At the ML-r2SCAN+rVV10 with HSE06 band edges level, BeO(11−20) (wurtzite type) covered by Ca(111) shows a Schottky barrier height for electrons of 3.75 eV. According to ML-r2SCAN+rVV10 with HSE06 band edges, SrO(001) (rock salt type) covered by Pd(001) has a Schottky barrier height for electrons of 2.67 eV. At the ML-r2SCAN+rVV10 with HSE06 band edges level, Ir(001) on AlPO4(10−12) (berlinite structure) shows a Schottky barrier height for electrons of 3.45 eV. According to ML-r2SCAN+rVV10 with HSE06 band edges, BaWO4(101) (scheelite type) covered by Pt3Sn(111) has a Schottky barrier height for electrons of 3.13 eV. At the ML-r2SCAN+rVV10 with HSE06 band edges level, ZrO2(110) (polar orthorhombic hafnia structure) covered by Os(0001) shows a Schottky barrier height for electrons of 2.41 eV. According to ML-r2SCAN+rVV10 with HSE06 band edges, KCl(001) (rock salt type) covered by Cu3Au(111) has a Schottky barrier height for electrons of 3.10 eV. At the ML-r2SCAN+rVV10 with HSE06 band edges level, Zn(0001) on SrMoO4(112) (scheelite structure) shows a Schottky barrier height for electrons of 1.00 eV. According to ML-r2SCAN+rVV10 with HSE06 band edges, NaTaO3(120) (orthorhombic perovskite type) covered by Rh(001) has a Schottky barrier height for electrons of 0.75 eV. At the ML-r2SCAN+rVV10 with HSE06 band edges level, SrF2(111) (fluorite type) covered by Au(001) shows a Schottky barrier height for electrons of 4.38 eV. At the ML-r2SCAN+rVV10 with HSE06 band edges level, Al2O3(11−20) (corundum structure) covered by Pd(001) shows a Schottky barrier height for electrons of 3.82 eV. At the ML-r2SCAN+rVV10 with HSE06 band edges level, LiYF4(112) (scheelite type) covered by Bi(0001) shows a Schottky barrier height for electrons of 4.07 eV. According to ML-r2SCAN+rVV10 with HSE06 band edges, KBr(001) (rock salt type) covered by Nb(110) has a Schottky barrier height for electrons of 1.35 eV. At the ML-r2SCAN+rVV10 with HSE06 band edges level, Ca-terminated CaSnO3(010) (orthorhombic perovskite type) covered by Au(111) shows a Schottky barrier height for electrons of 1.62 eV. According to ML-r2SCAN+rVV10 with HSE06 band edges, ZrO2(001) (baddeleyite structure) covered by TiN(001) has a Schottky barrier height for electrons of 0.87 eV. At the ML-r2SCAN+rVV10 with HSE06 band edges level, MoO3(100) (molybdite type) covered by TiAl(101) shows a Schottky barrier height for electrons of 0.31 eV. At the ML-r2SCAN+rVV10 with HSE06 band edges level, CeO2(111) (fluorite type) covered by Ga(010) shows a Schottky barrier height for electrons of 0.76 eV. According to ML-r2SCAN+rVV10 with HSE06 band edges, GeO2(0001) (quartz structure) covered by Pt3Sn(111) has a Schottky barrier height for electrons of 0.75 eV. At the ML-r2SCAN+rVV10 with HSE06 band edges level, Zr-terminated CaZrO3(010) (orthorhombic perovskite type) covered by Ga(010) shows a Schottky barrier height for electrons of 2.04 eV. At the ML-r2SCAN+rVV10 with HSE06 band edges level, AlF3(10−10) (rhombohedral trifluoride type) covered by Zr(0001) shows a Schottky barrier height for electrons of 3.14 eV. At the ML-r2SCAN+rVV10 with HSE06 band edges level, ZnO(11−20) (wurtzite type) covered by Ta(110) shows a Schottky barrier height for electrons of -0.26 eV. At the ML-r2SCAN+rVV10 with HSE06 band edges level, Bi(0001) on Bi2O3(010) (bismite structure) shows a Schottky barrier height for electrons of 1.39 eV. According to ML-r2SCAN+rVV10 with HSE06 band edges, SiO2(101) (α-cristobalite structure) covered by Ru(0001) has a Schottky barrier height for electrons of 3.66 eV. At the ML-r2SCAN+rVV10 with HSE06 band edges level, AgMg(110) on Ta3N5(110) (pseudobrookite structure) shows a Schottky barrier height for electrons of 0.24 eV. At the ML-r2SCAN+rVV10 with HSE06 band edges level, YF3(001) (β-YF3 type) covered by Cu3Au(111) shows a Schottky barrier height for electrons of 4.62 eV.